Estimated by a model fitted to DFT

4H-SiC, Sn–Ga defect pair (Sn_{C}–Ga_{Si}) by ML-estimated hybrid DFT (HSE06) → binding energy of the complex for (Ga_{Si}–Sn_{C})•• formed from Ga_{Si}× + Sn_{C}•• (positive means attraction) 1.27 eV
monoclinic ZrO2 (space group P21/c), Sr on Zr's site next to Ta on Zr's site by ML-hybrid DFT (HSE06) → binding energy of the complex for (Sr_{Zr}–Ta_{Zr})′′ formed from Sr_{Zr}′′ + Ta_{Zr}× (positive means attraction) 0.13 eV
diamond cubic Si (space group Fd-3m, cubic), B–Ag defect pair (B_{Si}–Ag_{Si}) by ML-predicted hybrid DFT (HSE06) → binding energy of the complex for (Ag_{Si}–B_{Si})• formed from Ag_{Si}• + B_{Si}′ + h⁺ (positive means attraction) 0.73 eV
cubic GaAs, Hf–Hf defect pair (Hf_{Ga}–Hf_{Ga}) by ML-hybrid DFT (HSE06) → binding energy of the complex for (Hf_{Ga}–Hf_{Ga})•• formed from Hf_{Ga}• + Hf_{Ga}• (positive means attraction) -0.25 eV
hexagonal La2O3 (space group P-3m1), Ga on O's site next to interstitial Ni by estimated hybrid DFT (HSE06) → binding energy of the complex for (Ga_{O}–Ni_{i})•••• formed from Ga_{O}••• + Ni_{i}• (positive means attraction) 0.13 eV
beta-Si3N4, Ti–In defect pair (Ti_{Si}–In_{Si}) by ML-estimated hybrid DFT (HSE06) → binding energy of the complex for (In_{Si}–Ti_{Si})′′′ formed from In_{Si}′ + Ti_{Si}′′ (positive means attraction) -0.99 eV
cubic Y2O3 (space group Ia-3, cubic), Mo–C defect pair (Mo_{Y}–C_{Y}) by surrogate hybrid DFT (HSE06) → binding energy of the complex for (C_{Y}–Mo_{Y})× formed from C_{Y}′ + Mo_{Y}• (positive means attraction) 1.6 eV
monoclinic HfO2, Si–Nb defect pair (Si_{O}–Nb_{Hf}) by ML-estimated hybrid DFT (HSE06) → binding energy of the complex for neutral pair from neutral constituents (positive means attraction) 1.74 eV
zircon-type ZrSiO4, N–Ta defect pair (N_{i}–Ta_{Zr}) by ML-predicted hybrid DFT (HSE06) → binding energy of the complex for (Ta_{Zr}–N_{i})••• formed from Ta_{Zr}• + N_{i}•• (positive means attraction) -0.67 eV
zinc-blende Si0.5Ge0.5, K–Cr defect pair (K_{i}–Cr_{i}), ordered alloy phase by ML-estimated hybrid DFT (HSE06) → binding energy of the complex for Fermi energy at the conduction band edge (positive means attraction) 0.34 eV
wurtzite GaN, Na–Ca defect pair (Na_{i}–Ca_{Ga}) by ML-estimated hybrid DFT (HSE06) → binding energy of the complex for (Ca_{Ga}–Na_{i})× formed from Ca_{Ga}′ + Na_{i}• (positive means attraction) 0.61 eV
diamond-cubic Ge (space group Fd-3m, cubic), C–N defect pair (C_{i}–N_{Ge}) by ML-predicted hybrid DFT (HSE06) → binding energy of the complex for Fermi energy at the valence band edge (positive means attraction) 2.37 eV
α-quartz SiO2 (space group P3221), vacancy of O next to interstitial K by estimated hybrid DFT (HSE06) → binding energy of the complex for Fermi energy at the valence band edge (positive means attraction) -1.18 eV
2H-MoS2 (space group P63/mmc, hexagonal), Y–C defect pair (Y_{Mo}–C_{S}) by surrogate hybrid DFT (HSE06) → binding energy of the complex for neutral pair from neutral constituents (positive means attraction) 0.88 eV
θ-Al2O3 (space group C2/m, monoclinic), Cl–As defect pair (Cl_{O}–As_{O}) by ML-predicted hybrid DFT (HSE06) → binding energy of the complex for neutral pair from neutral constituents (positive means attraction) 4.08 eV
cassiterite (SnO2), Li–Al defect pair (Li_{Sn}–Al_{Sn}) by ML-estimated hybrid DFT (HSE06) → binding energy of the complex for neutral pair from neutral constituents (positive means attraction) 1.32 eV
HfSiO4 (space group I41/amd), Al on Si's site next to Ni on Si's site by surrogate hybrid DFT (HSE06) → binding energy of the complex for (Al_{Si}–Ni_{Si})• formed from Al_{Si}× + Ni_{Si}• (positive means attraction) 0.75 eV
anatase (TiO2), Y–Lu defect pair (Y_{Ti}–Lu_{Ti}) by surrogate hybrid DFT (HSE06) → binding energy of the complex for Fermi level at the host's own trapped hole's level (positive means attraction) 0.02 eV
beta-Ga2O3 (space group C2/m), Li on Ga's site next to P on O's site by surrogate hybrid DFT (HSE06) → binding energy of the complex for (Li_{Ga}–P_{O})′ formed from Li_{Ga}′′ + P_{O}• (positive means attraction) 1.18 eV
cubic ZnSe, P–Li defect pair (P_{Zn}–Li_{Zn}) by ML-estimated hybrid DFT (HSE06) → binding energy of the complex for neutral pair from neutral constituents (positive means attraction) 2.39 eV
wurtzite ZnO, Ba–Ba defect pair (Ba_{Zn}–Ba_{Zn}) by surrogate hybrid DFT (HSE06) → binding energy of the complex for (Ba_{Zn}–Ba_{Zn})× formed from Ba_{Zn}× + Ba_{Zn}× (positive means attraction) 0.09 eV
2H-WS2 (space group P63/mmc), Mg on W's site next to interstitial Be by ML-estimated hybrid DFT (HSE06) → binding energy of the complex for (Mg_{W}–Be_{i})′ formed from Mg_{W}′′ + Be_{i}• (positive means attraction) 2.64 eV
cubic GaSb, Cu–vacancy defect pair (Cu_{i}–V_{Ga}) by ML-hybrid DFT (HSE06) → binding energy of the complex for (V_{Ga}–Cu_{i})× formed from V_{Ga}′ + Cu_{i}• (positive means attraction) 0.71 eV
sphalerite-type CdTe, S–As defect pair (S_{Te}–As_{Te}) by ML-predicted hybrid DFT (HSE06) → binding energy of the complex for Fermi energy at mid-gap (positive means attraction) 0.07 eV
bixbyite In2O3 (space group Ia-3), S on O's site next to Si on In's site by ML-estimated hybrid DFT (HSE06) → binding energy of the complex for Fermi energy at the conduction band edge (positive means attraction) 0.58 eV
ordered Hf0.5Zr0.5O2 (space group Pc, monoclinic), O–K defect pair (O_{i}–K_{Hf}), ordered alloy phase by surrogate hybrid DFT (HSE06) → binding energy of the complex for (K_{Hf}–O_{i})•• formed from K_{Hf}× + O_{i}•• (positive means attraction) 1.46 eV
cubic Sc₂O₃ (space group Ia3̄), complex of aluminum substituting for scandium and sodium substituting for scandium by surrogate hybrid DFT (HSE06) → binding energy of the complex for neutral pair from neutral constituents (positive means attraction) 0.8 eV
2H-WSe2 (space group P63/mmc, hexagonal), Ga–Cd defect pair (Ga_{W}–Cd_{W}) by ML-predicted hybrid DFT (HSE06) → binding energy of the complex for Fermi energy at the conduction band edge (positive means attraction) -1.53 eV
CaF2 (space group Fm-3m, cubic), Cu–Zn defect pair (Cu_{i}–Zn_{Ca}) by ML-hybrid DFT (HSE06) → binding energy of the complex for Fermi energy at mid-gap (positive means attraction) 0.72 eV